Calculated results with some random noise added

| Compound | Space group | Case | Functional | Fixed-charge binding energy for Sr_Hf(-2) + H_i(+1) → Sr_Hf–H_i(-1) [eV] |
|---|---|---|---|---|
| polar orthorhombic HfO2 | Pca21 | complex of Sr on the Hf site and a H_i interstitial | approximate HSE06 | 0.26 |